Estimates for ideal, clean interfaces

Calculations on hexagonal Mg(0001) deposited on hexagonal Ti(101̄1) with ML-predicted r2SCAN+rVV10 yield a separation work of 2.5 J/m². With ML-predicted r2SCAN+rVV10, we obtain for I4/mmm In(101) on P63/mmc Ti(10-11) a separation work of 2.9 J/m².